Machine-learning estimates, not calculations

surrogate hybrid DFT (HSE06) gives interstitial rhenium (Re<sub>i</sub>) diffusion in SiC (carborundum) [P6<sub>3</sub>mc, hexagonal] (4H, charge state +3) a migration barrier of 2.99 eV.
ML-estimated hybrid DFT (HSE06) predicts that the barium–fluorine complex (BaGe–FGe) in zinc-blende Si<sub>0.5</sub>Ge<sub>0.5</sub> [F-43m, cubic] (long-range-ordered alloy) has an E<sub>bind</sub> (energy cost of separating the pair) for Ba<sub>Ge</sub><sup>×</sup> + F<sub>Ge</sub><sup>•</sup> → (Ba<sub>Ge</sub>–F<sub>Ge</sub>)<sup>•</sup> of 2.26 eV.
surrogate hybrid DFT (HSE06) predicts that the rhenium–yttrium complex (ReAl–YAl) in corundum (aluminium oxide) has an E<sub>bind</sub> (energy cost of separating the pair) for Re<sub>Al</sub><sup>••</sup> + Y<sub>Al</sub><sup>×</sup> → (Re<sub>Al</sub>–Y<sub>Al</sub>)<sup>••</sup> of 0.19 eV.
ML-hybrid DFT (HSE06) predicts that the bromine–silicon complex (BrO–SiO) in ZnO (zinc(II) oxide) has an E<sub>bind</sub> (energy cost of separating the pair) for Br<sub>O</sub><sup>•</sup> + Si<sub>O</sub><sup>•</sup> → (Br<sub>O</sub>–Si<sub>O</sub>)<sup>••</sup> of 0.09 eV.